Estimated by a model fitted to DFT

We ran ML-estimated HSE06 on the (Beᵢ + Hᵢ) complex in monoclinic hafnium(IV) oxide (remark: shallow levels aren't counted) and found that its (1+/3+) CTL above the VBM is 3.16 eV.
We ran ML-predicted HSE06 on the (Ca_Zr + Ga_O) complex in monoclinic zirconium(IV) oxide (remark: shallow levels aren't counted) and found that its (4−/3−) CTL above the VBM is 4.59 eV.
When Se on O's site next to interstitial H in θ-Al2O3 (C2/m) is calculated with ML-estimated HSE06 (remark: shallow levels aren't counted), the (2+/3+) CTL above the VBM is 0.44 eV.
We ran ML-predicted HSE06 on Be on Si's site next to Be on Si's site in α-quartz SiO2 (P3221) (remark: shallow levels aren't counted) and found that its (4−/3−) CTL above the VBM is 4.87 eV.
We ran ML-predicted HSE06 on B on Si's site next to O on Si's site in 4H-SiC (P63mc) (remark: shallow levels aren't counted) and found that its acceptor ionization energy (1−/0) is 1.82 eV.
We ran ML-predicted HSE06 on the (V_Zr + Oᵢ) complex in monoclinic ordered Hf₀.₅Zr₀.₅O₂ (Pc) (ordered alloy) (remark: shallow levels aren't counted) and found that its (0/2+) CTL above the VBM is 1.04 eV.
We ran ML-estimated HSE06 on the (Te_Si + Crᵢ) complex in diamond cubic elemental silicon (Fd3̄m) (remark: shallow levels aren't counted) and found that its (1+/2+) CTL above the VBM is 0.47 eV.